Estimates, from a fitted model

For each compound: ML-estimated electrical resistivity [μΩ cm]; ML-estimated thermal conductivity k [W/mK]; ML-estimated melting point [K]; ML-estimated incompressibility [GPa]; ML-estimated highest optical mode frequency [meV]
Hf2InSi | 30.6 27 1994 121 46.6
Ni0.3Li0.7 | 11.8 66 728 38.5 55.5
Sr2Dy3Co6Ni2Ge10 | 54 15 1487 106 37.8
V0.95Zr0.05C0.98 | 89 27 2877 274 85.7
Pr0.06Tm0.94 | 92 9 1648 45.0 17.6
SrCuSi4 | 26.9 31 1271 82 49.8
EuCu2Sn2 | 31.1 25 1190 64 25.0
Nb4.293Tb0.477Te4 | 204 2.3 1802 89 31.4
Y5Ca2Rh2 | 89 1.8 1093 46.4 22.9
Cr2AuC | 66 16 1659 195 80.7
YbRu6Ge6 | 149 5.7 1692 179 42.0
Cu2NiC | 32.5 26 1173 163 88.3
Eu2Te3 | 334 1.4 1526 42.0 17.0
PrAl8Si1.96Au3.04 | 33.4 24 1323 103 48.3
Pr3Bi7 | 85 9 1238 55 14.9
SmCoGe2 | 47.4 18 1604 110 34.4